Predictions of a model fitted to DFT for real and hypothetical materials (not calculations).

ML-r2SCAN+rVV10 predicts that C₄H₄KN₃O₅ in P1, #1 has an electron band mass of 7.1 mₑ.
ML-r2SCAN gives Si(001) contacted by ZrRuSi, with segregated As an interfacial energy per unit area (γ_int) of 0.98 J m-2.
ML-r2SCAN gives a MgBe₃Te₄(110) slab in P4̄3m, #215 a γ_surf of 0.37 J m-2.
ML-r2SCAN predicts that Sc₅Ca₄ in C2/m, #12 has a Drude plasma energy ħΩ_p of 1.61 eV.
ML-r2SCAN+rVV10 with HSE06 band edges gives a S self-interstitial in Al₂SnS₄ in I422, #97 (remark: further charges may be stable) a (0/+1) CTL above the VBM of 0.47 eV.
ML-r2SCAN gives ZnS(001) contacted by TaCr₂ an interfacial energy per unit area (γ_int) of 0.96 J m-2.
ML-RPBE gives a TbRh₃C(110) slab in Pm3̄m, #221 a nitrogen adsorption energy calculated with the RPBE functional of -0.30 eV.
ML-r2SCAN+rVV10 predicts that a RbNdP₂Se₇(010) slab in P2₁/c, #14 (from the bulk band edges) (remark: 4f levels left out) has a valence band maximum below the vacuum level of 5.41 eV.
ML-r2SCAN gives a SrCd₂(110) slab in Imma, #74 a work function of 3.03 eV.
ML-r2SCAN, quasi-harmonic to first order gives HfB₂ in P6/mmm, #191 a mean linear thermal expansion coefficient at 300 K from r2SCAN of 5.0 ×10⁻⁶ K⁻¹.
ML-r2SCAN+rVV10 predicts that monolayer PtTe2 on graphite has an unrelaxed interfacial cleavage energy of 0.28 J m-2.
ML-r2SCAN predicts that melt-quenched amorphous aluminum zirconium oxynitride (Al₀.₅₄Zr₀.₄₆O₁.₀₅₃N₀.₄₅₁) (remark: a learned potential made the glass) has a low-frequency dielectric constant of 17.3.
ML-r2SCAN+rVV10 gives melt-quenched amorphous Te₀.₈₆Ag₀.₀₈S₀.₀₆ (remark: a learned potential made the glass) a modulus of elasticity in tension of 22.9 GPa.
ML-r2SCAN+rVV10 gives Sr₃ScP₃ in P2₁/c, #14 an electron band mass of 2.10 mₑ.
ML-r2SCAN+rVV10 with HSE06 band edges gives a film of YPt₃(110) on BaAgP(101̄0) (remark: this method failed a lab check) a Schottky barrier Φ_n of 0.72 eV.
ML-r2SCAN+rVV10 with HSE06 band edges gives 1L-SnSe₂ contacted by V(110) (remark: this method failed a lab check) a Schottky barrier Φ_n of 0.58 eV.